MoSi15Al4 (space group P4/mmm) / ML-DFT (r2SCAN) / formation energy from the elements: 0.11 eV/atom